{"formula": "NbS on top of AlN(000-1)", "xc": "ML-r2SCAN with HSE06 band edges", "remark": "this method failed a lab check", "Schottky barrier height for electrons [eV]": 2.85}
{"formula": "Ti₃Cu₄ on top of GaN(000-1)", "xc": "ML-r2SCAN with HSE06 band edges", "remark": "this method failed a lab check", "Schottky barrier height for electrons [eV]": 0.54}
{"formula": "PdBi₂ on top of ZnTe(001)", "xc": "ML-r2SCAN with HSE06 band edges", "remark": "this method failed a lab check", "Schottky barrier height for electrons [eV]": 1.33}
{"formula": "ScPd on top of AlN(000-1)", "xc": "ML-r2SCAN with HSE06 band edges", "remark": "this method failed a lab check", "Schottky barrier height for electrons [eV]": 2.11}
{"formula": "VPt on AlGaN2(10-10)", "xc": "ML-r2SCAN with HSE06 band edges", "remark": "this method failed a lab check", "Schottky barrier height for electrons [eV]": 1.85}
{"formula": "Cr on top of 4H-SiC(0001)", "xc": "ML-r2SCAN with HSE06 band edges", "remark": "this method failed a lab check", "Schottky barrier height for electrons [eV]": 1.38}
{"formula": "Rh2Sb on AlN(0001)", "xc": "ML-r2SCAN with HSE06 band edges", "remark": "this method failed a lab check", "Schottky barrier height for electrons [eV]": 2.30}
{"formula": "Ir₂Si on top of GaAs(110)", "xc": "ML-r2SCAN with HSE06 band edges", "remark": "this method failed a lab check", "Schottky barrier height for electrons [eV]": 0.58}
{"formula": "LaZn₄ on top of AlGaAs₂(001)", "xc": "ML-r2SCAN with HSE06 band edges", "remark": "this method failed a lab check", "Schottky barrier height for electrons [eV]": 0.64}
{"formula": "Hf3Si2 on ZnO(0001)", "xc": "ML-r2SCAN with HSE06 band edges", "remark": "this method failed a lab check", "Schottky barrier height for electrons [eV]": -0.69}
{"formula": "ZrRu₂ on top of 3C-SiC(001)", "xc": "ML-r2SCAN with HSE06 band edges", "remark": "this method failed a lab check", "Schottky barrier height for electrons [eV]": 0.51}
{"formula": "Pd₂Ga on top of c-BN(110)", "xc": "ML-r2SCAN with HSE06 band edges", "remark": "this method failed a lab check", "Schottky barrier height for electrons [eV]": 2.49}
{"formula": "Ni3Si on InAlAs2(001)", "xc": "ML-r2SCAN with HSE06 band edges", "remark": "this method failed a lab check", "Schottky barrier height for electrons [eV]": 0.62}
{"formula": "Pt₂Sn₃ on top of 3C-SiC(110)", "xc": "ML-r2SCAN with HSE06 band edges", "remark": "this method failed a lab check", "Schottky barrier height for electrons [eV]": 0.69}
{"formula": "V3B2 on O-terminated diamond(110)", "xc": "ML-r2SCAN with HSE06 band edges", "remark": "this method failed a lab check", "Schottky barrier height for electrons [eV]": 3.06}
{"formula": "Y₂In on top of α-Ga₂O₃(0001)", "xc": "ML-r2SCAN with HSE06 band edges", "remark": "this method failed a lab check", "Schottky barrier height for electrons [eV]": -0.02}
{"formula": "Nb₃In on top of ZnTe(001)", "xc": "ML-r2SCAN with HSE06 band edges", "remark": "this method failed a lab check", "Schottky barrier height for electrons [eV]": 1.32}
{"formula": "PtSn on top of ZnO(10-10)", "xc": "ML-r2SCAN with HSE06 band edges", "remark": "this method failed a lab check", "Schottky barrier height for electrons [eV]": 0.07}
{"formula": "Cr3Ge on 6H-SiC(0001)", "xc": "ML-r2SCAN with HSE06 band edges", "remark": "this method failed a lab check", "Schottky barrier height for electrons [eV]": 0.88}
{"formula": "Mg₃La on top of 4H-SiC(0001)", "xc": "ML-r2SCAN with HSE06 band edges", "remark": "this method failed a lab check", "Schottky barrier height for electrons [eV]": 1.09}
{"formula": "VPd2 on Si(110), with segregated O", "xc": "ML-r2SCAN with HSE06 band edges", "remark": "this method failed a lab check", "Schottky barrier height for electrons [eV]": 0.63}
{"formula": "VB₂ on top of BAs(001)", "xc": "ML-r2SCAN with HSE06 band edges", "remark": "this method failed a lab check", "Schottky barrier height for electrons [eV]": 1.23}
{"formula": "MgAu on top of Si(110)", "xc": "ML-r2SCAN with HSE06 band edges", "remark": "this method failed a lab check", "Schottky barrier height for electrons [eV]": 0.65}
{"formula": "TaNi₂ on top of Ga₂AsP(001)", "xc": "ML-r2SCAN with HSE06 band edges", "remark": "this method failed a lab check", "Schottky barrier height for electrons [eV]": 1.05}